Estimates, from a fitted model

Columns: ML-estimated formation energy [eV per atom]; ML-estimated bulk modulus [GPa]
MnPbO2, -1.56 65
Ag3AlF6, -2.23 67
K2BClO2, -2.39 28
Ir0.33Cr0.67O2, -1.62 260
Li2Te5, -0.44 20
CuRb2I4, -1.13 11
LaP6, -0.57 44
BaBr4, -1.60 17
PbNiO2, -1.14 65
BaSi3, -0.35 45
TbRbCs2Cl6, -2.48 17
Ni2Y5, -0.28 50
SrMg(CO3)2, -2.43 80
BiS0.8Se0.2Cl, -0.70 32
Si4Rh13, -0.54 250
CeGeO4, -2.84 170